{"formula": "CeY₃Al₄In₆Ga₂", "sg": "Cmmm", "xc": "ML-DFT (r2SCAN)", "estimated Eg [eV]": 0.0}
{"formula": "ScAgPo₂Mo₆Os₂", "sg": "P3m1", "xc": "ML-r2SCAN+rVV10", "estimated Eg [eV]": 0.0}
{"formula": "PdIn2", "sg": "Fddd", "xc": "ML-DFT (r2SCAN)", "estimated Eg [eV]": 0.0}
{"formula": "K₂ZnB₃CO₂", "sg": "C2", "xc": "ML-r2SCAN+rVV10", "estimated Eg [eV]": 0.0}
{"formula": "PbHg₃Se₄", "sg": "P6₃", "xc": "ML-r2SCAN+rVV10", "estimated Eg [eV]": 1.1}
{"formula": "alpha-PbNi(SeO₃)₂", "xc": "ML-r2SCAN+U", "estimated Eg [eV]": 3.6}
{"formula": "Cs2MgF4", "sg": "I4/mmm", "xc": "ML-DFT (r2SCAN)", "estimated Eg [eV]": 7.2}
{"formula": "La₃Gd₂Zn₆B", "sg": "P4̄2m", "xc": "ML-DFT (r2SCAN)", "estimated Eg [eV]": 0.0}
{"formula": "Mg₇NiO₈", "sg": "R3̄m", "xc": "ML-r2SCAN+U", "estimated Eg [eV]": 4.1}
{"formula": "Y₂Be₂SiO₇", "sg": "C2/c", "xc": "ML-DFT (r2SCAN)", "estimated Eg [eV]": 5.8}
{"formula": "Rb₂UTaO₆", "sg": "C2/c", "xc": "ML-r2SCAN+U", "estimated Eg [eV]": 2.4}
{"formula": "Al₄Si₂Ag₆Te₃O₁₆", "sg": "P2₁/m", "xc": "ML-r2SCAN+rVV10", "estimated Eg [eV]": 1.0}